{"compound": "ZnZr2O6", "space_group": "P42/mnm", "method": "ML-r2SCAN shifted to the HSE06 gap", "long-wavelength refractive-index anisotropy": 0.232}
{"compound": "C13H8Br4N2", "space_group": "P-1", "method": "ML-r2SCAN+rVV10 shifted to the HSE06 gap", "long-wavelength refractive-index anisotropy": 0.42}
{"compound": "C13H12N2O4Ru2", "space_group": "P-1", "method": "ML-r2SCAN+rVV10 shifted to the HSE06 gap", "long-wavelength refractive-index anisotropy": 0.228}
{"compound": "SrCaTi2O6", "space_group": "Pmc21", "method": "ML-r2SCAN shifted to the HSE06 gap", "long-wavelength refractive-index anisotropy": 0.0181}
{"compound": "Sr6Ca2HgBr12Cl6", "space_group": "P-1", "method": "ML-r2SCAN+rVV10 shifted to the HSE06 gap", "long-wavelength refractive-index anisotropy": 0.031}
{"compound": "Y2ThSiON4", "space_group": "I4/mcm", "method": "ML-r2SCAN shifted to the HSE06 gap", "long-wavelength refractive-index anisotropy": 0.028}
{"compound": "MgNiPd3O8", "space_group": "R-3m", "method": "ML-r2SCAN+U shifted to the HSE06 gap", "long-wavelength refractive-index anisotropy": 0.32}
{"compound": "K2SrZrSi3Cl2O13", "space_group": "P-6c2", "method": "ML-r2SCAN shifted to the HSE06 gap", "long-wavelength refractive-index anisotropy": 0.040}
{"compound": "Pb2ThTiO6", "space_group": "I4mm", "method": "ML-r2SCAN shifted to the HSE06 gap", "long-wavelength refractive-index anisotropy": 0.030}
{"compound": "RbInAl2Cl8", "space_group": "R-3", "method": "ML-r2SCAN+rVV10 shifted to the HSE06 gap", "long-wavelength refractive-index anisotropy": 0.0056}
{"compound": "La2AgInTe4", "space_group": "Cmcm", "method": "ML-r2SCAN+rVV10 shifted to the HSE06 gap", "long-wavelength refractive-index anisotropy": 0.091}
{"compound": "Fe5Se6TeO24", "space_group": "R3", "method": "ML-r2SCAN+U shifted to the HSE06 gap", "long-wavelength refractive-index anisotropy": 0.0272}
{"compound": "Ba2Sr2Sn2BrF13", "space_group": "P3", "method": "ML-r2SCAN shifted to the HSE06 gap", "long-wavelength refractive-index anisotropy": 0.0263}
{"compound": "Sr6CaMnCr2O12", "space_group": "P3", "method": "ML-r2SCAN+U shifted to the HSE06 gap", "long-wavelength refractive-index anisotropy": 0.044}
{"compound": "SrNdGaO4", "space_group": "I4mm", "method": "ML-r2SCAN shifted to the HSE06 gap", "long-wavelength refractive-index anisotropy": 0.034}
{"compound": "N17H9FO3", "space_group": "P-1", "method": "ML-r2SCAN+rVV10 shifted to the HSE06 gap", "long-wavelength refractive-index anisotropy": 0.38}
{"compound": "Sr2Tl2SbPS8", "space_group": "P21/m", "method": "ML-r2SCAN+rVV10 shifted to the HSE06 gap", "long-wavelength refractive-index anisotropy": 0.087}
{"compound": "ZnMn3O10", "space_group": "P-1", "method": "ML-r2SCAN+U+rVV10 shifted to the HSE06 gap", "long-wavelength refractive-index anisotropy": 0.34}
{"compound": "Sr3In2NpSe9", "space_group": "P21/c", "method": "ML-r2SCAN shifted to the HSE06 gap", "long-wavelength refractive-index anisotropy": 0.123}
{"compound": "TlKCu2I4", "space_group": "I222", "method": "ML-r2SCAN+rVV10 shifted to the HSE06 gap", "long-wavelength refractive-index anisotropy": 0.054}
{"compound": "La(SeO3)F", "space_group": "P-1", "method": "ML-r2SCAN shifted to the HSE06 gap", "long-wavelength refractive-index anisotropy": 0.135}
{"compound": "Pb2ZrMnO6", "space_group": "P-1", "method": "ML-r2SCAN shifted to the HSE06 gap", "long-wavelength refractive-index anisotropy": 0.086}
{"compound": "C14H8CuCl4N4O4", "space_group": "P-1", "method": "ML-r2SCAN+rVV10 shifted to the HSE06 gap", "long-wavelength refractive-index anisotropy": 0.36}
{"compound": "Rb2PbP4O12", "space_group": "I-4", "method": "ML-r2SCAN shifted to the HSE06 gap with spin–orbit coupling", "long-wavelength refractive-index anisotropy": 0.0168}
{"compound": "Hf2TiPtO8", "space_group": "C2/m", "method": "ML-r2SCAN shifted to the HSE06 gap", "long-wavelength refractive-index anisotropy": 0.211}
{"compound": "Sn5P2O8F8", "space_group": "Cmcm", "method": "ML-r2SCAN+rVV10 shifted to the HSE06 gap", "long-wavelength refractive-index anisotropy": 0.039}
{"compound": "Sr3Nb6Si4O26", "space_group": "P-62m", "method": "ML-r2SCAN shifted to the HSE06 gap", "long-wavelength refractive-index anisotropy": 0.100}
{"compound": "AcBiOSe2", "space_group": "P4/nmm", "method": "ML-r2SCAN shifted to the HSE06 gap with spin–orbit coupling", "long-wavelength refractive-index anisotropy": 1.75}
{"compound": "Ni2NpO2Cl4", "space_group": "C2/m", "method": "ML-r2SCAN+rVV10 shifted to the HSE06 gap", "long-wavelength refractive-index anisotropy": 0.123}
{"compound": "K5TlF6", "space_group": "R-3c", "method": "ML-r2SCAN shifted to the HSE06 gap with spin–orbit coupling", "long-wavelength refractive-index anisotropy": 0.0055}
{"compound": "(H3O)UPO6", "space_group": "P21/c", "method": "ML-r2SCAN+rVV10 shifted to the HSE06 gap", "long-wavelength refractive-index anisotropy": 0.086}
{"compound": "KErVBr6", "space_group": "P-31c", "method": "ML-r2SCAN+U+rVV10 shifted to the HSE06 gap", "long-wavelength refractive-index anisotropy": 0.034}